{"compound": "orthorhombic NiPt(NH₃)₄(C₂La₄)₂·4H₂O", "space_group": "I222, No. 23", "method": "ML-r²SCAN+U+rVV10", "estimated bandgap [eV]": 1.7}
{"compound": "tetragonal Ta₄Mn₄Si₇", "space_group": "I4/mmm, No. 139", "method": "ML-r²SCAN+rVV10", "estimated bandgap [eV]": 0.0}
{"compound": "LaScTeO6", "space_group": "P312", "system": "(2-1-12) surface", "method": "ML-r2SCAN", "valence band maximum below the vacuum level [eV]": 6.6}
{"compound": "trigonal RaCo₂F₆", "space_group": "P3̄1m, No. 162", "method": "ML-HSE06", "estimated bandgap [eV]": 4.9}
{"compound": "interface of GaAs₁₋ₓSbₓ (x = 0.375) with In₀.₈₁₂₅Ga₀.₁₈₇₅As₀.₆₈₇₅P₀.₃₁₂₅, pseudomorphic on InP(001)", "method": "ML-HSE06 with spin–orbit coupling", "remark": "this method failed a lab check", "valence band offset E_v(GaAs₀.₆₂₅Sb₀.₃₇₅) − E_v(In₀.₈₁₂₅Ga₀.₁₈₇₅As₀.₆₈₇₅P₀.₃₁₂₅) [eV]": 0.4}
{"compound": "Sc2GeSe4", "space_group": "R-3m", "method": "ML-r2SCAN", "incompressibility [GPa]": 30}
{"compound": "monolayer PbI2 on Au(100)", "method": "ML-r²SCAN+rVV10", "work of adhesion W_adh for rigid separation [J m⁻²]": 0.4}
{"compound": "hexagonal CsRb₄CuP₂", "space_group": "P6₃/mmc, No. 194", "method": "ML-r²SCAN+rVV10", "electron effective mass [m0]": 0.3}
{"compound": "hexagonal Fe₂AlC", "space_group": "P6₃/mmc, No. 194", "system": "aluminum diffusion via vacancies, path: the easiest", "method": "ML-r²SCAN on a learned potential's paths", "activation energy for migration [eV]": 0.8}
{"compound": "interface of CdTe with MgSe₁₋ₓTeₓ (x = 0.3125), pseudomorphic on HgS(001)", "method": "ML-HSE06 with spin–orbit coupling", "remark": "this method failed a lab check", "valence band offset E_v(CdTe) − E_v(MgSe₀.₆₈₇₅Te₀.₃₁₂₅) [eV]": 1.2}
{"compound": "interface of BaₓPb₁₋ₓHfO₃ (x = 0.5) with PbZrO₃, pseudomorphic on NdScO₃(001)", "method": "an ML model of a dielectric-dependent hybrid with spin–orbit coupling", "remark": "this method failed a lab check", "valence band offset E_v(Ba₀.₅Pb₀.₅HfO₃) − E_v(PbZrO₃) [eV]": -0.3}
{"compound": "tetragonal CsFeO₂", "space_group": "P4₂/mnm, No. 136", "method": "ML-r²SCAN+U and HSE06", "ε_s": 10}